# Learned estimates of DFT results

Th3Pd in Cc, no. 9 was studied in ML-r2SCAN, where its resistivity at 300 K equals 124 μΩ cm.

V3B20Sb2F5 in Pbam, no. 55 was studied in ML-r2SCAN, where its resistivity at 300 K equals 50 μΩ cm.

Hf5VSi4 in P4/m, no. 83 was studied in ML-PBEsol, where its resistivity at 300 K equals 54 μΩ cm.

Within ML-PBEsol with spin–orbit coupling, MgIr2 in Fd-3m is found to have a resistivity at 300 K of 74 μΩ cm.

TaReP in P4/nmm, no. 129 was studied in ML-PBEsol with spin–orbit coupling, where its resistivity at 300 K equals 40.4 μΩ cm.

Within ML-PBEsol with spin–orbit coupling, RhPt2Zn in P4/mmm, no. 123 is found to have a resistivity at 300 K of 11.4 μΩ cm.

Within ML-PBEsol, TaMn3Pd12 in P4/mmm, no. 123 is found to have a resistivity at 300 K of 21.8 μΩ cm.

Within ML-r2SCAN, SrSn in Cmcm is found to have a resistivity at 300 K of 47 μΩ cm.

Within ML-r2SCAN, Sb8P3S4 in C2/m is found to have a resistivity at 300 K of 72 μΩ cm.

Mg4In9Cu8N21 in I4/mmm, no. 139 was studied in ML-r2SCAN, where its resistivity at 300 K equals 45.5 μΩ cm.

Within ML-r2SCAN, Y4Lu2AlIn2As6 in R-3m, no. 166 is found to have a resistivity at 300 K of 38.8 μΩ cm.

Within ML-r2SCAN, La2Co3 in Cmce, no. 64 is found to have a resistivity at 300 K of 114 μΩ cm.